Machine-learning estimates, not calculations

formula, functional, remark, result
P42/mnm RuIn3(001) on Fm-3m YN(100), ML-r2SCAN+rVV10, -, work of separation per unit area 1.1 J/m²
La(001)/N-terminated tungsten carbide-type TaN(0001) stack, ML-r2SCAN+rVV10, "this method has passed no lab check, and failed one on pairs that react", interface separation energy 5.28 J/m²
hexagonal MnBi(10-10)/tetragonal RuIn3(101), ML-r2SCAN+rVV10, this method failed a lab check: work of separation, work of separation per unit area 1.56 J/m²
cubic YMg(110)/orthorhombic MgGeN2(010), ML-r2SCAN+rVV10, this method failed a lab check: work of separation, work of separation per unit area 2.41 J/m²
P63/mmc Mo2GaC(0001) on P6/mmm VB2(10-11), ML-r2SCAN+rVV10, -, work of separation per unit area 4.93 J/m²
Fd-3m LaRu2(110) on F-43m GaSb(110), ML-r2SCAN+rVV10, this method failed a lab check: work of separation, work of separation per unit area 2.32 J/m²
hexagonal C(0001)/trigonal MgO2H2(0001), ML-r2SCAN+rVV10, this method failed a lab check: work of separation, work of separation per unit area 0.26 J/m²
Pm-3m LuMg(100) on I41/a CaMoO4(101), ML-r2SCAN+rVV10, this method failed a lab check: work of separation, work of separation per unit area 2.33 J/m²